Surrogate-model predictions

At the ML-predicted HSE06 level, B on C's site next to interstitial F in 4H-SiC shows a binding energy of the +1 complex of 2.17 eV.

According to ML-HSE06, a complex of C replacing a Sb atom and Si replacing a Ga atom in cubic GaSb has a binding energy, neutral complex from neutral partners of 0.97 eV.

At the estimated HSE06 level, the C interstitial directly beside the Co interstitial in bixbyite Y2O3 shows a complex binding energy, C_i(0) + Co_i(+1) → C_i–Co_i(+1) of 0.7 eV.

At the surrogate HSE06 level, the Y_In-V_In pair in zinc-blende InP shows a complex binding energy, Y_In(0) + v_In(0) → Y_In–v_In(0) of 0.24 eV.

At the surrogate HSE06 level, carbon on the silicon site paired with a Li_i interstitial in alpha-quartz SiO2 (P3221) shows an energy gain upon C_Si(0) + Li_i(+1) → C_Si–Li_i(+1) of 0.23 eV.

At the surrogate HSE06 level, the C_N-Cl_i pair in wurtzite AlN shows a binding energy with the Fermi level at mid-gap of 1.87 eV.

According to ML-predicted HSE06, the Be interstitial adjacent to P on the Si sublattice in zinc-blende SiGe (F-43m) (an ordered alloy) has a binding energy when E_F lies at the valence band's top of -0.55 eV.

According to surrogate HSE06, the C_O-Zn_Zr complex in monoclinic ZrO2 has a defect-pair binding energy for C_O(+2) + Zn_Zr(-2) → C_O–Zn_Zr(0) of 2.38 eV.

According to ML-estimated HSE06, a Li_i interstitial beside N at a Se site in 2H-WSe2 (P63/mmc) has a stabilization energy of the pair in N_Se(-1) + Li_i(+1) → N_Se–Li_i(0) of 0.7 eV.

According to estimated HSE06, B on Hf's site next to La on Hf's site in monoclinic HfO2 has a binding energy (attraction positive) for B_Hf(+1) + La_Hf(0) → B_Hf–La_Hf(+1) of 1.91 eV.

According to ML-predicted HSE06, Mn replacing a B atom paired with a Cu_i interstitial in c-BN has an energy released by the reaction Mn_B(-1) + Cu_i(0) → Mn_B–Cu_i(-1) of 1.72 eV.

At the surrogate HSE06 level, a complex of Al replacing an In atom and Be at an In site in cubic In2O3 shows a Fermi-level-dependent binding energy at mid-gap of -0.01 eV.

At the ML-predicted HSE06 level, S on C's site next to interstitial vanadium (V, which isn't a vacancy) in C (Fd-3m) shows an E_b for S(C)^•• + vanadium(i)^• → (S(C)–vanadium(i))^••• (isolated defects minus complex) of -1.45 eV.

At the surrogate HSE06 level, tellurium at an oxygen site beside strontium replacing a hafnium atom in HfZrO4 (Pc) (an ordered alloy) shows a binding energy of the neutral pair of 3.03 eV.

At the surrogate HSE06 level, a complex of a C_S substitution and a F interstitial in zinc-blende ZnS shows a binding energy (positive if they attract) (C_S(-2) + F_i(-1) → C_S–F_i(-3)) of -0.82 eV.

At the ML-estimated HSE06 level, a nearest-neighbor pair of Te replacing a Ge atom and Si in place of one Ge atom in diamond-cubic Ge (Fd-3m) shows a stabilization energy of the pair in Si_Ge(0) + Te_Ge(+2) → Si_Ge–Te_Ge(+2) of -0.08 eV.

At the surrogate HSE06 level, the 1NN complex of Se on the O sublattice with the Y_Al substitutional defect in α-Al2O3 shows a binding energy with the Fermi level at the conduction band's bottom of 0.16 eV.

According to ML-estimated HSE06, substitutional phosphorus on the nitrogen sublattice beside manganese in place of one gallium atom in wurtzite GaN (P63mc) has a binding energy for all-neutral constituents of 0.64 eV.

According to ML-predicted HSE06, Sc substituting for W beside a Cu atom occupying a W site in 2H-WS2 (P63/mmc) has a E_B (neutral) of 0.58 eV.

At the ML-estimated HSE06 level, C at an O site beside Al substituting for Zn in wurtzite ZnO shows a complex binding energy for total charge +3 of -1.17 eV.

According to ML-HSE06, Na on the Ga sublattice with substitutional Mo on the Ga site as its nearest neighbour in β-Ga2O3 has a complex binding energy with E_F at mid-gap of 1.74 eV.

According to estimated HSE06, a sodium interstitial beside a C_As substitution in zinc-blende GaAs (F-43m) has a neutral-state association energy of 1.6 eV.

At the ML-estimated HSE06 level, one B atom in place of a host In atom paired with substitutional Zr on the Ga site at nearest-neighbour distance in CuAu-I ordered InGaAs2 (P-4m2) (an ordered alloy) shows a binding energy when E_F lies at the valence band's top of 0.11 eV.

At the ML-estimated HSE06 level, the 1NN complex of one P atom in place of a host Zn atom with Cu occupying one Zn site in zinc-blende ZnTe shows an equilibrium binding energy at mid-gap of 0.44 eV.

At the ML-predicted HSE06 level, a Co atom at an interstitial site beside a Te_Si substitution in c-Si shows a binding energy (positive if they attract) (Fermi level at the valence band's top) of -0.83 eV.

According to ML-HSE06, one Ni atom in place of a host Sn atom immediately neighbouring one Cu atom in place of a host Sn atom in tetragonal rutile SnO2 has a binding energy in the neutral charge state of 0.88 eV.

At the ML-HSE06 level, F at a Te site paired with F on the Te site in zinc-blende CdTe shows an energy lowering upon pairing, F_Te(+1) + F_Te(+1) → F_Te–F_Te(+2) of 0.23 eV.

According to ML-estimated HSE06, the first-neighbour pair formed by C at a site normally held by Si and one B atom in place of a host Si atom in β-Si3N4 has a binding energy (positive if they attract) (between neutral defects) of 0.92 eV.

At the ML-estimated HSE06 level, As at a site normally held by Si immediately neighbouring a single Mg atom replacing Si in hafnon, HfSiO4 shows a pair binding energy for a Fermi level at the conduction band's bottom of -1.76 eV.

At the surrogate HSE06 level, indium substituting for copper paired with lithium replacing a copper atom in cuprite (Cu2O) shows a reaction energy gain for In_Cu(+1) + Li_Cu(0) → In_Cu–Li_Cu(+1) of 0.11 eV.

At the ML-predicted HSE06 level, a nearest-neighbor pair of interstitial hydrogen and iron on the germanium site in quartz-type GeO2 shows a binding energy, neutral complex from neutral partners of 3.46 eV.

At the ML-estimated HSE06 level, substitutional titanium on the boron sublattice next to a H_i interstitial in cubic BAs shows a binding energy (positive if they attract) (between neutral defects) of 1.39 eV.